Surrogate-model predictions

Calculations on NiAl (110)/ζ-Fe2N-type Mo2C (101) with estimated r2SCAN+rVV10 (remark: this method has passed no lab check, and failed one on pairs that react) yield an interfacial work of separation of 3.21 J m-2.
Calculations on tetragonal W2B (001) on top of tetragonal HfSiS (001) with estimated r2SCAN+rVV10 yield an interfacial work of separation of 2.78 J m-2.
Calculations on rhombohedral Al4C3 (0001) on top of tetragonal Ca4P2O (001) with estimated r2SCAN+rVV10 yield an interfacial work of separation of 0.77 J m-2.
With estimated r2SCAN+rVV10, we obtain for cubic CeO2 (111) on top of cubic Cs2PbCl6 (111) an interfacial work of separation of 0.41 J m-2.
Calculations on cubic Pd (110) on top of tetragonal Mo2B (211) with estimated r2SCAN+rVV10 yield an interfacial work of separation of 4.38 J m-2.
Calculations on hexagonal TaSi2 (0001) on top of trigonal SrZn2As2 (10-11) with estimated r2SCAN+rVV10 (remark: this method failed a lab check: work of separation) yield an interfacial work of separation of 1.45 J m-2.
Calculations on tetragonal Ni3P (100) on top of cubic CoAl (100) with estimated r2SCAN+rVV10 yield an interfacial work of separation of 4.66 J m-2.
With estimated r2SCAN+rVV10, we obtain for cubic PrCd (100) on top of cubic CdF2 (110) (remark: this method failed a lab check: work of separation) an interfacial work of separation of 2.6 J m-2.
With estimated r2SCAN+rVV10, we obtain for tetragonal RuO2 (101) on top of cubic Cu2O (110) (remark: this method failed a lab check: work of separation) an interfacial work of separation of 1.38 J m-2.
With estimated r2SCAN+rVV10, we obtain for cubic SrMg (110) on top of tetragonal NbIr (110) an interfacial work of separation of 2.41 J m-2.
Calculations on tetragonal FePt (001) on top of orthorhombic ZrPtGe (001) with estimated r2SCAN+rVV10 yield an interfacial work of separation of 4.31 J m-2.
Calculations on Fm-3m Li3Sb(110) on I4/mmm OsAl2(001) with estimated r2SCAN+rVV10 yield an interfacial work of separation of 1.4 J m-2.
With estimated r2SCAN+rVV10, we obtain for tetragonal CuAl2 (110) on top of trigonal ZrS2 (0001) (remark: this method failed a lab check: work of separation) an interfacial work of separation of 0.65 J m-2.
Calculations on hexagonal Pd2Si (11-21) on top of hexagonal LiPd (0001) with estimated r2SCAN+rVV10 yield an interfacial work of separation of 2.89 J m-2.
Calculations on Fd-3m Ge(110) on Pnma YScO3(100) with estimated r2SCAN+rVV10 yield an interfacial work of separation of 1.27 J m-2.
Calculations on tetragonal NbGa3 (001) on top of cubic ScB12 (110) with estimated r2SCAN+rVV10 yield an interfacial work of separation of 3.44 J m-2.
Calculations on orthorhombic BaAg2 (011) on top of cubic CdTe (110) with estimated r2SCAN+rVV10 (remark: this method failed a lab check: work of separation) yield an interfacial work of separation of 0.88 J m-2.
Calculations on tetragonal Hf5Te4 (110) on top of orthorhombic BiTi8O7 (010) with estimated r2SCAN+rVV10 yield an interfacial work of separation of 0.99 J m-2.
With estimated r2SCAN+rVV10, we obtain for cubic Na2O (110) on top of cubic GaP (110) an interfacial work of separation of 1.57 J m-2.
With estimated r2SCAN+rVV10, we obtain for cubic Ir (100) on top of cubic YbHg (111) an interfacial work of separation of 3.45 J m-2.
With estimated r2SCAN+rVV10, we obtain for orthorhombic IrGe (011) on top of cubic CsH (100) (remark: this method failed a lab check: work of separation) an interfacial work of separation of 1.06 J m-2.
With estimated r2SCAN+rVV10, we obtain for cubic PdAs2 (100) on top of tetragonal GeO2 (110) (remark: this method failed a lab check: work of separation) an interfacial work of separation of 1.08 J m-2.
With estimated r2SCAN+rVV10, we obtain for trigonal Ti2O (10-10) on top of cubic ScSb (100) an interfacial work of separation of 2.76 J m-2.
Calculations on P4/mmm PdHg(101) on P6/mmm YCu5(10-10) with estimated r2SCAN+rVV10 yield an interfacial work of separation of 2.67 J m-2.